At the ML-r²SCAN level, K₃HfF₇ in Cm, monoclinic shows a strongest infrared line's intensity of 404 km/mol.
According to ML-r²SCAN, InCo₂RuB in Amm2, orthorhombic has a spin polarisation of current of 29 %.
According to ML-r2SCAN+rVV10, Ba₂Au₂AsP in P6̄m2, hexagonal has a mean sound speed of 2.37 km/s.
At the ML-r2SCAN shifted to the HSE06 gap + SOC level, Cs₂LuWO₄(PO₄) in Ibca, orthorhombic shows a birefringence at 589 nm of 0.037.
At the ML-r²SCAN level, Ti3Au4 in I4/mmm shows a reflectance (dip in reflectance) of 46.5 %.
According to ML-r²SCAN, Mo5Re24 in I-43m has a spin polarisation of current of -2 %.
At the ML-r2SCAN+rVV10 level, ZnRh₂PbO₆ in C2/m, monoclinic shows a net magnetic moment of 0.000 μB/atom.
At the ML-r²SCAN level, Ta₃SnB₂ in P6₃/mmc, hexagonal shows a resistivity times mean free path along best axis of 14.5 ×10⁻¹⁶ Ω m².
According to ML-r²SCAN, CuPt₂Ga₅ in Immm, orthorhombic has an interband ε2 (2 eV) of 19.3.
At the ML-r2SCAN + SOC level, Ag₄ZrS₄ in I4̄2m, tetragonal shows a conduction spin splitting of 0.0 meV.
According to ML-r2SCAN with HSE06 band edges, F on Se's site in NaAlSeS in Cc (in the growth that favours it most) (remark: further charges may be stable) has a formation energy with Fermi level at valence band top (charge +1) of -0.79 eV.
According to ML-r²SCAN, BaBe13 in P-3 has a volume of 11.1 Å³/atom.
According to ML-r²SCAN, Mn3CoB4 in Pm has a highest phonon frequency of 778 cm-1.
At the ML-r²SCAN level, Cu8Tc7GeBi16O48 in P21/c shows a hole density of states mass of 4.1 m_e.
According to ML-r²SCAN, LuCu₃O₂(SeO₃)₂Cl in Pmmn, orthorhombic has a highest longitudinal phonon frequency at gamma of 840 cm-1.
At the ML-r²SCAN level, Ca₂PdGeRh₂ in Fmmm, orthorhombic shows a permittivity at 633 nm (ε2) of 18.2.
At the ML-r²SCAN level, La₃In₉CoPt₃Au₃ in I4mm, tetragonal shows a permittivity at 633 nm (ε2) of 19.0.
According to ML-r²SCAN, Ga₅₃Rh in R32, rhombohedral has a density of 6.37 g/cm³.
At the ML-r²SCAN level, MgVNbO₆ in P2₁/c, monoclinic shows a distance to the next valence band of its spin of 0.004 eV.
At the ML-r²SCAN level, Dy₂ZrSbZn in P4/mmm, tetragonal shows a lowest plasma frequency of 2.53 eV.
According to ML-r²SCAN, RaCuC in C2/m has an interband ε2 (0.75 eV) of 16.7.
At the ML-r2SCAN+rVV10, against HSE06's band edges level, a Hᵢ center in BeSiAs₂ in I4̄2d, tetragonal shows a defect's deepest level, from the nearer band edge of 0.70 eV.
According to ML-r²SCAN, ScLuO3 in P3m1 has a mean phonon frequency of 340 cm-1.
At the ML-r²SCAN level, LaNbIn₂ in Cmcm, orthorhombic shows a unscreened plasma energy of free electrons of 2.86 eV.
According to ML-r²SCAN, Rb₆Li₄Hg₅F₂₅ in P4mm, tetragonal has an electron density of states mass of 9.2 m_e.
According to ML-r²SCAN, CoCu7Pd3Rh4O15 in P4/mbm has a spin polarisation of current of -35 %.
According to ML-r2SCAN+rVV10, ScF₃(100) [Pm3̄m] on PbTiO₃(110) [Pm3̄m] has a shortest distance across of 1.98 Å.
At the ML-r²SCAN level, La₂ZrSc₃Ga₁₂ in P3m1, trigonal shows a lowest plasmon of 14.2 eV.
According to ML-r²SCAN, CaIr₃SnSi in P6̄m2, hexagonal has an elastic constant (C33) of 345 GPa.
According to ML-r²SCAN, Ni2InAl2 in P4/mbm has a rms Fermi velocity of 7.31 ×10⁵ m/s.
According to ML-r²SCAN, MgSb₅ in Pbcm, orthorhombic has a resistivity times mean free path along worst axis of 65 ×10⁻¹⁶ Ω m².
According to ML-r²SCAN, ScTi₄N₄ in C2/c, monoclinic has a reflectance (633 nm) of 61.0 %.